Surrogate-model predictions

## theta-Al2O3, W-Ti pair (W_Al–Ti_Al)
estimated HSE results
remark: shallow levels aren't counted
trap level Et − Ev (-1/-2): 6.33 eV

## HfO2 (Pca21), P on Hf's site next to Ti on Hf's site
ML-HSE results
pairing energy (neutral pair from neutral constituents, energy cost of separating the pair): 1.18 eV

## diamond cubic Si (Fd-3m), Bi on Si's site next to Pd on Si's site
ML-HSE results
pairing energy (Fermi energy at the valence band edge, energy cost of separating the pair): -0.19 eV

## low quartz (SiO2), vacancy-As pair (V_Si–As_O)
surrogate HSE results
pairing energy (neutral pair from neutral constituents, energy cost of separating the pair): 8.1 eV

## monoclinic ZrO2 (P21/c), C on O's site next to S on O's site
ML-estimated HSE results
remark: shallow levels aren't counted
trap depth Ec − Et (+4/+2): 2.59 eV

## cubic GaAs, F-In pair (F_i–In_Ga)
surrogate HSE results
remark: shallow levels aren't counted
trap level Et − Ev (+1/-1): 0.17 eV

## wurtzite GaN, Cu-In pair (Cu_i–In_Ga)
ML-predicted HSE results
remark: shallow levels aren't counted
trap level Et − Ev (+1/-1): 3.11 eV

## SiC (P63mc), N_i migration, 4H, triply negative
estimated HSE results
migration barrier: 2.64 eV

## wurtzite AlN, Be-Ca pair (Be_i–Ca_Al)
surrogate HSE results
pairing energy (Ca_Al^{-1} + Be_i^{0} → (Ca_Al-Be_i)^{-1}, energy cost of separating the pair): 0.4 eV

## WSe2 (P63/mmc), Si_i migration, bulk 2H, net charge 0
ML-predicted HSE results
migration barrier: 0.98 eV

## wurtzite ZnO (P63mc), interstitial F next to interstitial O
ML-estimated HSE results
remark: shallow levels aren't counted
trap depth Ec − Et (0/-1): 1.33 eV

## HfZrO4 (Pc), vacancy-La pair (V_Hf–La_Zr), alloy in an ordered configuration
ML-predicted HSE results
remark: shallow levels aren't counted
trap level Et − Ev (-3/-5): 2.27 eV